Surrogate-model predictions for real and hypothetical materials (not simulated directly).

When VMoN [P2₁/c] is calculated with ML-DFT (r2SCAN), the transverse sound velocity is 4.3 km/s.
We ran ML-DFT (r2SCAN) on RbNbO₈P₂ [Cm] and found that its transverse sound velocity is 2.8 km/s.
We ran ML-DFT (r2SCAN) on MnAu9Ga2 [P4/mmm] and found that its transverse sound velocity is 1.04 km/s.
When Y₃Sr₂Sb₄ [P2₁/c] is calculated with ML-r2SCAN+rVV10, the transverse sound velocity is 2.4 km/s.
We ran ML-DFT (r2SCAN) on AuSc₂ [I4/mcm] and found that its transverse sound velocity is 1.7 km/s.
When Hf3Ru4P4 [Immm] is calculated with ML-DFT (r2SCAN), the transverse sound velocity is 3.0 km/s.
We ran ML-DFT (r2SCAN) on Zn₃CoBa₄ [Pmm2] and found that its transverse sound velocity is 1.19 km/s.
When SrH3O3PSn [P21/c] is calculated with ML-r2SCAN+rVV10, the transverse sound velocity is 2.0 km/s.
We ran ML-DFT (r2SCAN) on Fe₇Zn₂ [P3̄m1] and found that its transverse sound velocity is 2.5 km/s.
When GaNiSc [Cmcm] is calculated with ML-DFT (r2SCAN), the transverse sound velocity is 2.9 km/s.
When Ti₅SeB₂ [P3̄m1] is calculated with ML-DFT (r2SCAN), the transverse sound velocity is 3.9 km/s.
We ran ML-DFT (r2SCAN) on AgDySb₂ [P4/nmm] and found that its transverse sound velocity is 1.9 km/s.
We ran ML-r2SCAN+U on ScLaSiO [P4/nmm] and found that its transverse sound velocity is 2.9 km/s.
We ran ML-DFT (r2SCAN) on RuY [Pm3̄m] and found that its transverse sound velocity is 2.5 km/s.
We ran ML-DFT (r2SCAN) on Cd₂Sc₄Y₃SrNa [P3̄1m] and found that its transverse sound velocity is 2.3 km/s.
We ran ML-DFT (r2SCAN) on Ta₂O₇ [C2/m] and found that its transverse sound velocity is 2.6 km/s.
We ran ML-DFT (r2SCAN) on Ag2Cr2O7 [P-1] and found that its transverse sound velocity is 1.7 km/s.
When Ir₁₂Zr₄B₁₅ [I4̄3m] is calculated with ML-DFT (r2SCAN), the transverse sound velocity is 3.0 km/s.
We ran ML-DFT (r2SCAN) on La3Ni4Cu4 [Immm] and found that its transverse sound velocity is 1.6 km/s.
When Co₄CuLa₅ [P4/mmm] is calculated with ML-DFT (r2SCAN), the transverse sound velocity is 1.8 km/s.
When ZnPt₄Sr₂P₃ [Amm2] is calculated with ML-DFT (r2SCAN), the transverse sound velocity is 2.0 km/s.
We ran ML-DFT (r2SCAN) on Ni₂As₂Si [P3̄m1] and found that its transverse sound velocity is 2.7 km/s.
We ran ML-DFT (r2SCAN) on Au₅Co₂Zn₁₀Y₂ [Cmmm] and found that its transverse sound velocity is 1.8 km/s.
We ran ML-r2SCAN+rVV10 on WMo3Se2S6 [P-6m2] and found that its transverse sound velocity is 2.6 km/s.
When Fe₂CaLi₅SiTeAs₄ [P3̄] is calculated with ML-DFT (r2SCAN), the transverse sound velocity is 2.8 km/s.
We ran ML-r2SCAN+rVV10 on Sn₂Ag₄Te₅ [R3̄m] and found that its transverse sound velocity is 1.14 km/s.
We ran ML-DFT (r2SCAN) on Sn₃RhV₁₂ [Pmmm] and found that its transverse sound velocity is 3.2 km/s.
We ran ML-DFT (r2SCAN) on Mg₆HfTa [Amm2] and found that its transverse sound velocity is 2.6 km/s.
We ran ML-DFT (r2SCAN) on Fe2Ni13 [P-1] and found that its transverse sound velocity is 3.3 km/s.
When AgRbF₂ [R3̄m] is calculated with ML-DFT (r2SCAN), the transverse sound velocity is 1.3 km/s.
We ran ML-DFT (r2SCAN) on Mn6BeIn [P4/mmm] and found that its transverse sound velocity is 2.9 km/s.
When CaHo₅TiCoB₂Pt₃ [P4/mmm] is calculated with ML-DFT (r2SCAN), the transverse sound velocity is 2.1 km/s.